These calculated values have been blurred a little, so none is exact.

Entry for a defect pair of an Al substitutional on Zn and a Hf substitutional on In in IGZO (P2/m, ordered alloy structure): approximate HSE binding energy (positive if they attract) (between neutral defects) = about 0.1 eV.
In approximate PBE0, the transition level above valence band (0/-1) associated with a defect pair of a Ti substitutional on Si and a H interstitial in beta-silicon nitride (P63/m) is 3.8 eV.
Applied to the Ga-on-Si defect in atomic layer 3 (site 4, next to 4 Si atoms) of the Si/amorphous Ti0.50Si0.50 junction, sample 14, approximate HSE06 (Ansatz, unrelaxed) gives the shift of the electron barrier as about 0.4 eV.
Property: shift of the electron barrier; system: In-doped a-Ti0.50Si0.50/Si contact sample 10 (dopant on Si site 1, layer 1, coordination: 1 Ti + 4 Si); approximate r²SCAN (VASP, relaxed, k points: 4, spin orbit: False) value: 0.0 eV.
According to approximate HSE, the migration barrier (in all three dimensions) for vacancy-assisted diffusion of substitutional Bi on Si sites in silicon (charge state -1, unpaired electrons: 2) (remark: If the spin changes on the way, to 0 unpaired electrons, the barrier in r2SCAN could be as low as 1.65 eV; If the spin changes on the way, to 0 unpaired electrons, the barrier in HSE06 could be as low as 1.52 eV) equals 1.89 eV.
